{"formula": "ordered Ba1.5Ca0.5Sn", "sg": "P-43m", "xc": "ML-r2SCAN+SOC", "SOC-corrected r2SCAN band gap [eV]": 0.28}
{"formula": "Sr3SnSe4", "sg": "Immm", "xc": "ML-r2SCAN+rVV10", "hole eff. mass (c direction) [mₑ]": 3.4}
{"formula": "CaAu4Ge2Pt", "sg": "P-43n", "xc": "ML-r2SCAN meta-GGA", "ε_2 at 1 eV excluding the intraband (Drude) term": 32.0}
{"formula": "Fe2MoIn", "sg": "Cmcm", "xc": "ML-r2SCAN meta-GGA", "magnetic polarization J [T]": 0.000}
{"formula": "Pd5Hg", "sg": "C2/m", "xc": "ML-r2SCAN meta-GGA", "theoretical density [g/cm3]": 13.0}
{"formula": "Ba4MgO5", "sg": "I4", "xc": "ML-r2SCAN meta-GGA", "electron effective mass in the ab plane [mₑ]": 0.77}
{"formula": "Ca9Ac2Zn2O6F16", "sg": "C2", "xc": "ML-r2SCAN meta-GGA", "highest piezoelectric d constant for shear deformation [pC/N]": 7.8}
{"formula": "HfCu2Ga5", "sg": "I4/mmm", "xc": "ML-r2SCAN meta-GGA", "elastic constant C66 [GPa]": 56.1}
{"formula": "ordered Ga0.75Al0.25Zn", "sg": "P4/mmm", "xc": "ML-r2SCAN meta-GGA", "lowest principal unscreened plasma frequency [eV]": 9.03}
{"formula": "Ti3Cr2Ga", "sg": "P4/mmm", "xc": "ML-r2SCAN meta-GGA", "elastic constant C11 [GPa]": 191}
{"formula": "Ag2CoSeO4", "sg": "P-1", "xc": "ML-r2SCAN+rVV10", "magnetic polarization J [T]": 0.002}
{"formula": "Sc2PtNi4Ge3", "sg": "P-4m2", "xc": "ML-r2SCAN meta-GGA", "hyperbolic window width [eV]": 0.000}